MgIn₄P₄S (R3m), Li-for-Mg substitution by ML-DFT-HSE06 (remark: further charges may be stable) → (+1/0) level relative to the valence band maximum 0.01 eV
PbTiO3/AgNbO3 on KNbO3(001) by an ML model of a dielectric-dependent hybrid+SOC (remark: this method failed a lab check) → Ec(second layer) - Ec(first layer) -0.44 eV
AgGaTeS (I2₁2₁2₁) by ML-DD-r²SCANH with spin-orbit coupling → estimated electronic band gap 1.67 eV
CdSe(110) (F4̄3m) covered by Nb(110) (Im3̄m) by ML-r²SCAN+rVV10 (remark: this method failed a lab check) → interface separation energy 2.11 J/m²
Si₀.₁₄Sb₀.₃₂Te₀.₅₄ glass by ML-r²SCAN+rVV10 (remark: a learned potential made the glass) → Young modulus 19.8 GPa
MoSSe monolayer (S side down) in contact with Y(101̄0) by ML-r²SCAN+rVV10 → unrelaxed work of separation W_sep 3.02 J/m²
face-centered cubic Pt, dilute Zr dopant by ML-DFT-r2SCAN → enthalpy of solution from the pure element -4.37 eV
AlCaSiZrOxNy glass (Al:Ca:Si:Zr = 71:14:8:7, O:N = 60:40) by ML-r²SCAN+rVV10 (remark: a learned potential made the glass) → material density 3.24 g/cc
BaLi₂InSiRh₂ (P1) by ML-DFT-r2SCAN → mean linear CTE at room temperature 15.3 10⁻⁶/K
crystalline V₃AlN₄/amorphous HfO₂ by ML-DFT-r2SCAN (remark: a learned potential made the glass) → unrelaxed work of separation 1.98 J/m²
Au2AgSiS4 (Pmn21) by ML-DFT-r2SCAN (remark: without LO-TO splitting) → highest Γ-point phonon frequency 512 cm-1
Ca2O(AlO3) (P21/c), (20-1) surface by ML-r²SCAN+U → E_surf 1.05 J/m²
bcc W, dilute Ge dopant by ML-DFT-r2SCAN → enthalpy of solution from the pure element 1.20 eV
TiO(SO₄) (Pna2₁) by ML-DFT-r2SCAN → total (electronic + ionic) dielectric constant 19.5
copper gallium oxide Cu₃Ga₉O₁₆ (P1̄), (0 1 1) facet by ML-r²SCAN+U → E_surf 1.08 J/m²
calcium magnesium phosphide CaMg₂P₂ (Cccm) by ML-DD-RSH-CAM with spin-orbit coupling → estimated electronic band gap 2.23 eV
Zr₃ScMn₉Al₄Co₂ (R3m) by ML-DFT-r2SCAN → ħω_p 1.65 eV
BiO₂(100) (C2/c) covered by LiI(100) (Fm3̄m) by ML-r²SCAN+rVV10 (remark: this method failed a lab check) → interface separation energy 0.53 J/m²
cesium sodium chromium chloride Cs₂NaCrCl₆ (Fm3̄m) by ML-DFT-HSE06 → estimated electronic band gap 3.86 eV
Mn3Ga2Po6Rh (P2/m) by ML-DFT-r2SCAN → ħω_p 1.78 eV
barium titanium nitride BaTiN₂ (R3̄m) by ML-DFT-r2SCAN → valence-band hole effective mass 0.55 mₑ
largely disordered Ti/amorphous HfSiO₄, with 2 interfacial O atoms per nm² by ML-DFT-r2SCAN (remark: a learned potential made the glass; this method failed a lab check) → effective workfunction Φ_eff 3.88 eV
C₁₄H₁₆O₄S (P1̄), O vacancy by ML-DFT-HSE06 (remark: further charges may be stable) → (+1/0) level relative to the valence band maximum 0.23 eV
CoAl(110) bonded to rutile-structured SnO₂(110) by ML-r²SCAN+rVV10 with HSE06 band edges → n-SBH -0.31 eV